Estimates, from a fitted model

# ML-estimated high-frequency dielectric constant; ML-estimated Debye temperature [K]; ML-estimated static dielectric constant; ML-estimated formation enthalpy per atom [eV/atom]
TlGaO2 4.57, 242, 19.8, -1.6
TbEu2I3O2 4.30, 167, 9.9, -2.6
NaHoP2O7 2.66, 430, 7.9, -3.0
Sr2Zn2Fe12O22 5.2, 520, 18.0, -1.9
I2O7 3.90, 275, 7.6, -0.14
Pb1.83Mg0.65Nb1.35O6.39 5.6, 339, 84, -2.3
SrAlInO4 3.32, 439, 11.3, -2.8
Pb0.95Re0.05Cl2 4.73, 148, 27.4, -1.2
Cs0.95Li0.05F 2.18, 169, 8.2, -2.9
TlO 7.2, 164, 22.5, -0.78
Sr0.08Eu0.92O 7.1, 342, 26.8, -3.1
Sr3Ho2Zn6As8 11.6, 276, 20.3, -0.9
AlTlS2 6.0, 200, 25.1, -1.0
Pb1.83Mg0.15Nb1.85O6.39 5.7, 305, 84, -2.3
CsTi2P3O12 3.36, 503, 13.2, -2.8
Bi2Ge2S5 (space group Fm-3m) 14.1, 221, 65, -0.38
MnBi0.03Sb1.97Te4 30.3, 164, 84, -0.24
CsSiBiMo2O10 4.04, 281, 17.7, -2.2
BaY2Bi2O7 5.01, 312, 37.6, -2.6
SrNi3Si4O12 3.00, 601, 7.4, -2.6
TlMnV3O9 4.67, 319, 14.3, -2.2
Hf0.63Y0.37O1.9 4.19, 486, 22.9, -3.9
B0.95C0.05N 3.73, 1168, 6.6, -1.2
Cs0.2Rb0.8ClO4 2.20, 207, 5.6, -0.74